ML estimates for materials that may not exist (not calculations)

At the ML-r²SCAN level, La9YTi3Ga3FeSn4 in P4/mmm shows a Fermi-surface rms average of vF of 2.32 ×10⁵ m/s. According to ML-r²SCAN, Fe₁₀CoZn in #123 has a Fermi-surface rms average of vF of 4.71 ×10⁵ m/s. According to ML-r²SCAN, LaZr₁₂Al₄₃FePt₁₄ in #63 has a Fermi-surface rms average of vF of 4.09 ×10⁵ m/s. At the ML-r²SCAN level, Y₂MgNi₂ in #65 shows a Fermi-surface rms average of vF of 4.35 ×10⁵ m/s. At the ML-r²SCAN level, Y₃CoB₄ in #12 shows a Fermi-surface rms average of vF of 2.88 ×10⁵ m/s. According to ML-r²SCAN, Sc₃TiGa₁₂ in #123 has a Fermi-surface rms average of vF of 7.27 ×10⁵ m/s. According to ML-r²SCAN, CrCoAl₁₂ in #38 has a Fermi-surface rms average of vF of 4.41 ×10⁵ m/s. At the ML-r2SCAN+rVV10 level, CdSnSb₂ in #122 shows a Fermi-surface rms average of vF of 4.69 ×10⁵ m/s.